crystal & space group & case & theory & remark & result \\
\hline
Rb3AsTeSeS2 & P21/c & - & ML-DD-RSH-CAM with spin-orbit coupling & - & estimated band gap 3.66 eV \\
HfS$_{2}$ & Fd-3m & point defect $\mathrm{F_{S}}$, Δμ at the growth limit of lowest defect ΔH$_{f}$ & ML-r2SCAN with HSE06 band edges & further charges may be stable & formation energy with Fermi level in mid gap -0.39 eV \\
Ni$_{2}$CoRe & I4/mmm & (001) slab & ML-r²SCAN & - & surface energy 2.87 J/m² \\
ZrCu$_{3}$O$_{5}$ & P2$_{1}$ & point defect $\mathrm{C_{O}}$ & ML-HSE06 & further charges may be stable & transition level above valence band (0/-1) 1.71 eV \\
Al$_{3}$Co$_{2}$ & P-3m1 & Al_Co–Co_Al double antisite, charge: 0 & ML-r²SCAN & - & energy to exchange two nearby atoms 1.62 eV \\
Ta2Ga4Ge3C3 & C2/c & - & ML-r²SCAN & - & estimated band gap 0.00 eV \\
Ca(001) on YF3(001) (β-YF3 structure) & - & - & ML-r2SCAN+rVV10 & this method failed a lab check & work of separation 0.90 J/m² \\
a-SiO$_{2}$/a-HfO$_{2}$ heterostructure with a ternary oxide interlayer of 50 cation% Dy and 50 cation% Tb & - & - & ML-r²SCAN & a learned potential made the glass; this method failed a lab check; the HfO2 is largely crystalline & threshold shift -0.401 V \\
TaSc$_{3}$O$_{7}$ & Cmcm & - & ML-r2SCANh & without LO-TO splitting & top optical phonon 882 cm⁻¹ \\
PtPd$_{20}$Ni$_{3}$Sc$_{16}$ & P-42m & - & ML-r²SCAN & - & plasma frequency 3.43 eV \\
a-Al$_{2}$O$_{3}$ with a crystalline Os$_{3}$W metal gate, with 4.5 O/nm² at the interface & - & - & ML-r²SCAN & a learned potential made the glass & unrelaxed work of separation 1.63 J/m² \\
In$_{2}$HgO$_{2}$ClBr$_{2}$ & P-1 & - & ML-r2SCAN+rVV10 & - & estimated band gap 1.92 eV \\
melt-quenched amorphous Te$_{0.68}$Se$_{0.3}$Ga$_{0.02}$ & - & - & ML-r2SCAN with HSE06's shift & a learned potential made the glass; this method failed a lab check & estimated Tauc gap 0.58 eV \\
RbTlZrSe3 & P21/m & - & ML-HSE06 & - & estimated band gap 1.41 eV \\
Y$_{2}$Ba$_{3}$O$_{6}$ & I4/mmm & point defect $\mathrm{H_{i}}$, Δμ at the growth limit of lowest defect ΔH$_{f}$ & ML-r2SCAN with HSE06 band edges & further charges may be stable & formation energy with Fermi level in mid gap 0.41 eV \\
Ir$_{3}$RhFe & P-1 & (001) slab & ML-r²SCAN & - & surface energy 2.51 J/m² \\
V$_{4}$Ag$_{2}$HgO$_{12}$ & P4/nbm & - & ML-r²SCAN & without LO-TO splitting & top optical phonon 950 cm⁻¹ \\
Sn$_{3}$In & P6$_{3}$/mmc & - & ML-r²SCAN & - & estimated band gap 0.00 eV \\
Sr2SnO4 & Pnma & (100) surface & ML-r²SCAN & - & ionization potential 4.44 eV \\
ordered AgGaTe$_{0.5}$S$_{1.5}$ & C2 & point defect $\mathrm{Si_{Ga}}$, Δμ at the growth limit of lowest defect ΔH$_{f}$ & ML-r2SCAN with HSE06 band edges & further charges may be stable & formation energy with Fermi level in mid gap 0.48 eV \\
LaYScAlO6 & Pc & (032) surface & ML-r²SCAN & - & ionization potential 6.09 eV \\
a-HfO$_{2}$ with a crystalline PtW metal gate, with 4.5 O/nm² at the interface & - & - & ML-r²SCAN & a learned potential made the glass; this method failed a lab check & effective work function 4.98 eV \\
CoNiGa4 & P-3 & - & ML-r²SCAN & - & shear modulus 56 GPa \\
melt-quenched amorphous Ta$_{0.64}$Ge$_{0.27}$Zr$_{0.09}$O$_{2.32}$ & - & - & ML-r2SCAN+rVV10 & a learned potential made the glass & Young's modulus 85 GPa \\